crystal	space group	theory	perceptual lightness L*
Zn4RuRh3	P4/mmm	ML-DFT (r2SCAN)	75.9
BiY₅Sb₄	R3̄m, #166	ML-r2SCAN+rVV10	68.9
IrRhNiCr	Pmm2, #25	ML-DFT (r2SCAN)	85.8
MnLaGe	P4/nmm, #129	ML-DFT (r2SCAN)	75.3